Output of a DFT surrogate for possibly hypothetical materials

| Compound | Symmetry | Case | Method | Remark | Trap level Et − Ev (0/-1) [eV] |
|---|---|---|---|---|---|
| ZnCdSe2 | No. 33 | N on the Se site | ML-HSE06 | further charges may be stable | 0.14 |
| SrWO4 | I41/a | F on O's site | ML-r²SCAN with HSE06 band edges | further charges may be stable | 5.44 |